# Approximate values from a learned model for known or invented materials

ML-r2SCAN+U predicts that rhombohedral Ni2CoV3(PO4)6(10-14) in #146 has a γ_surf of 0.77 J m-2.

ML-r2SCAN predicts that rhombohedral LaTi12Fe2Bi6B9(11-23) in #166 has a γ_surf of 1.39 J m-2.